Values estimated by a neural network for materials that may not exist:

We ran ML-r2SCAN+rVV10 on ZrHfBOxNy glass (Zr:Hf:B = 78:12:10, O:N = 54:46) (remark: a learned potential made the glass) and found that its cation coordination number (mean) is 5.8. We ran ML-r2SCAN on barium copper indium fluoride (BaCuInF7) [C2/c] (at 300 K) and found that its phonon thermal conductivity (κ_ph) is 1.3 W/m·K. When a GaCrSbO6(100) slab [P42nm] is calculated with ML-r2SCAN+U, the filled surface-state position with respect to the VB maximum is 0.36 eV. We ran ML-r2SCAN+rVV10 on potassium silver yttrium chloride (KAg2YCl6) [R3] and found that its energy distance from the lowest conduction band to the next is 1.1 eV. We ran ML-r2SCAN on the La-Ca-Pd-Sn compound LaCaPd4Sn2 [P-6m2] and found that its solar absorptance α_s (opaque) is 40 %. When Te-site F (F_Te) in ordered Mg0.4Zn0.6GeTe2 [R-3m] (in the growth that favours it most) is calculated with ML-r2SCAN+rVV10 with HSE06 band edges (remark: further charges may be stable), the formation energy (charge 0, Fermi level at VBM) is 2.2 eV. When Al2As2Te5 [P-3m1] is calculated with ML-r2SCAN, the imaginary part of the dielectric function at 633 nm is 34. We ran ML-r2SCAN on K3CuSi3S8 [Pca21] (at 300 K) and found that its median v_g of heat-carrying phonons is 1.8 km s⁻¹. When ordered K1.5Li0.5HfSe3 [C2/m] is calculated with ML-r2SCAN+SOC, the r2SCAN gap with SOC is 1.8 eV. We ran ML-r2SCAN+rVV10 on the (011) surface plane of lead selenide (PbSe) [Pnma] and found that its azimuthally averaged tensile surface stress is 0.2 N/m. When the Y-Zn-Ga-Tc compound Y2Zn7GaTc2 [P-31m] is calculated with ML-r2SCAN, the interband contribution to ε_2 at 1.25 eV is 30. We ran ML-r2SCAN with HSE06 band edges on a Zr3Au/AlGaN2(10-10) stack (remark: this method failed a lab check) and found that its hole barrier height is 2.7 eV. We ran ML-r2SCAN+U on AlV2O2(BO3) [Pbam] and found that its predicted minimum direct band gap is 2.0 eV. We ran ML-r2SCAN on ordered SmTlTe1.5Se1.5 [Pnma] (at 300 K) and found that its lattice thermal conductivity κ_l in the c direction is 0.4 W/m·K. When HgGa2SiS6 [P1] is calculated with ML-r2SCAN+SOC, the SOC-induced conduction-band spin splitting is 0 meV. When the Mg-Ga-Cu-Pt compound MgGaCuPt [P3m1] is calculated with ML-r2SCAN, the CIELAB lightness is 80.